Rough figures, taken from calculations and perturbed at random

Compound	Space group	Case	Method	Remark	Result
wurtzite GaN	P63mc	Fe in place of one Ga atom next to Li in place of one Ga atom	approximate HSE06	-	binding energy with the Fermi level at the conduction band's bottom -0.62 eV
4H-SiC	-	Sc substituting for Si as a nearest neighbour of substitutional Sc on the Si site	approximate HSE06	-	pair binding energy (Sc_Si(-1) + Sc_Si(0) → Sc_Si–Sc_Si(-1)) -0.38 eV
monoclinic HfO2	-	C_O-Zr_Hf pair	approximate HSE06	C_O–Zr_Hf(+6) has rearranged away from the named sites; C_O–Zr_Hf(+6) may not be converged; the host may rearrange around C_O(+6); C_O(+6) may not be converged	binding energy (positive if they attract) (C_O(+6) + Zr_Hf(0) → C_O–Zr_Hf(+6)) 0.42 eV
α-Al2O3	-	complex of one N atom in place of a host O atom and the C_O substitutional defect at nearest-neighbour separation	approximate HSE06	-	fixed-charge binding energy (q = 0) 2.13 eV
wurtzite ZnO	-	Li on the Zn sublattice as a nearest neighbour of substitutional F on the O site	approximate HSE06	a level of Li_Zn(0) may be missing; Li_Zn probably holds its hole too weakly here	binding energy in the neutral charge state 2.97 eV
bulk hexagonal BN	-	Mg substituting for B next to an interstitial H atom	approximate HSE06	-	complex binding energy, Mg_B(-1) + H_i(+1) → Mg_B–H_i(0) 3.31 eV
HfZrO4	Pc	vacancy of O next to a vacancy of Zr, an ordered alloy	approximate HSE06	v_Zr can rearrange into a lower defect	charge-conserving binding energy for v_O(+1) + v_Zr(-4) → v_O–v_Zr(-3) 1.36 eV
monoclinic ZrO2	-	first-neighbour pair formed by Sr at a site normally held by Zr and Cl occupying one O site	approximate HSE06	-	binding energy (positive if they attract) (Fermi level at mid-gap) 0.96 eV